Output of a DFT surrogate for real and hypothetical materials

TiN(001)/Ga-terminated Ti₂GaC(0001) by ML-r2SCAN+rVV10 (remark: this method failed a lab check) => work of separation W_sep 1.6 J/m2
K(110)/LaGaO₃(120) by ML-r2SCAN+rVV10 (remark: this method failed a lab check) => work of separation W_sep 0.8 J/m2
V(110)/NiSi(111) by ML-r2SCAN+rVV10 (remark: this method failed a lab check) => work of separation W_sep 4.5 J/m2
Pd(001)/Hf-terminated SrHfO₃(010) by ML-r2SCAN+rVV10 (remark: this method failed a lab check) => work of separation W_sep 1.5 J/m2
Mo(110)/PdCoO₂(01−12) by ML-r2SCAN+rVV10 (remark: this method failed a lab check) => work of separation W_sep 3.5 J/m2
CuAu(101) on SnO2-ended BaSnO3(001) (cubic perovskite structure) by ML-r2SCAN+rVV10 (remark: this method failed a lab check) => work of separation W_sep 1.4 J/m2
Co(0001) on In2O3(0001) (corundum structure) by ML-r2SCAN+rVV10 (remark: this method failed a lab check) => work of separation W_sep 1.4 J/m2
La(001)/Y₂O₃(110) by ML-r2SCAN+rVV10 (remark: this method failed a lab check) => work of separation W_sep 1.4 J/m2
NiAl(110) on Al2O3(100) (β-gallia structure) by ML-r2SCAN+rVV10 (remark: this method failed a lab check) => work of separation W_sep 0.5 J/m2
Sb(0001)/RuO₂(110) by ML-r2SCAN+rVV10 (remark: this method failed a lab check) => work of separation W_sep 1.2 J/m2
Ru(0001)/LiYF₄(101) by ML-r2SCAN+rVV10 (remark: this method failed a lab check) => work of separation W_sep 0.6 J/m2
V(110)/YF₃(010) by ML-r2SCAN+rVV10 (remark: this method failed a lab check) => work of separation W_sep 0.7 J/m2
Pt(001)/LiNbO₃(11−20) by ML-r2SCAN+rVV10 (remark: this method failed a lab check) => work of separation W_sep 1.2 J/m2
Ag(001)/TaB(101) by ML-r2SCAN+rVV10 (remark: this method failed a lab check) => work of separation W_sep 2.5 J/m2
CuPd(110)/diamond-type C(001) by ML-r2SCAN+rVV10 (remark: this method failed a lab check) => work of separation W_sep 3.2 J/m2
Ir(111)/LaPO₄(010) by ML-r2SCAN+rVV10 (remark: this method failed a lab check) => work of separation W_sep 0.7 J/m2